Learned estimates of DFT results for real and hypothetical materials (not first-principles results).

K$_2$Ba$_6$HAuO$_{12}$ (#2)
functional: ML-r²SCAN shifted to the HSE06 gap
refractive index at 589 nm: 2.0

ThMnCr$_4$Fe$_2$O$_{12}$ (#1)
functional: ML-r²SCAN+U shifted to the HSE06 gap
coefficient of direct absorption for 589 nm light: 0 per μm

Mo$_4$GaRh$_4$ (#139)
functional: ML-r²SCAN
cell volume per atom: 14 Å3/atom

Mg28Cd4Te21Se8S3 (P-4)
functional: ML-r²SCAN+rVV10 and r²SCAN
largest thickness-shear coupling k²: 2 %

PrZn2Cu5Ni3Ge2Pd (P-1)
functional: ML-r²SCAN
unscreened Drude ħω_p: 4.1 eV

ZrSn2Zn (P-421m)
functional: ML-r²SCAN
avg. Im ε$_{inter}$ for λ from 800 to 2500 nm: 35

RbAl$_4$Sb$_3$Te$_2$ (#115)
functional: ML-r²SCAN+rVV10
bulk modulus: 36 GPa

Ba$_6$Li$_6$BiSb$_6$As (#62)
functional: ML-HSE
estimated minimum direct band gap: 0.9 eV

C15 MgCu$_2$(110) grown on tetragonal TlInTe$_2$(110)
functional: ML-r²SCAN+rVV10
shortest film–substrate distance: 2.5 Å

LaY$_2$Ir$_2$PtGe$_3$ (#38)
functional: ML-r²SCAN
unscreened Drude ħω_p: 3.3 eV

tetragonal DyNi₂Si₂ (I4/mmm, #139)
functional: ML-r²SCAN
imaginary part of the relative permittivity at 633 nm: 9

WIr$_6$Cu (#123)
functional: ML-r²SCAN
bulk modulus: 329 GPa

SnSi$_{22}$O$_{44}$(CrO$_4$) (#5)
functional: ML-r²SCAN
energy of the lowest non-ferromagnetic order relative to the ferromagnetic state: 1 meV per magnetic atom

Ca$_6$Zn$_3$Si$_4$Ge$_2$P$_{14}$ (#36)
functional: ML-r²SCAN and r²SCAN+rVV10
highest polar LO phonon frequency: 525 cm^-1

Sc$_3$Ni$_3$Si (#12)
functional: ML-r²SCAN
ρλ: 16 ×10⁻¹⁶ Ω m²

TlP5 (Pmc21)
functional: ML-r²SCAN
Debye temperature from the mean phonon frequency: 473 K

Ca$_4$PI$_5$ (#12)
functional: ML-r²SCAN+rVV10 shifted to the HSE06 gap
coefficient of direct absorption for 589 nm light: 0 per μm

NiInTaTe$_3$ (#11)
functional: ML-r²SCAN+rVV10
reflectance at 650 nm: 44 %

Mg3GeO4F2 (Pnma)
functional: ML-HSE
R (below E$_g$): 0.052

Ir$_6$Si$_2$Se (#189)
functional: ML-r²SCAN
single-crystal elastic constant C11: 372 GPa

CdTe(001) with a LaRh$_3$ overlayer
functional: ML-r²SCAN with HSE06 band edges
remark: this method failed a lab check
Schottky barrier to the valence band: 1.2 eV

Ge$_9$H$_{14}$O$_4$N (#146)
functional: ML-r²SCAN + spin-orbit coupling
conduction-band spin-splitting coefficient α: 0.106 eV Å

Y$_5$Pd$_2$Au$_5$ (#12)
functional: ML-r²SCAN
B/G ratio: 3.4

Ga$_4$GeS$_4$ (#205)
functional: ML-r²SCAN shifted to the HSE06 gap
refractive index n (λ → ∞): 2.7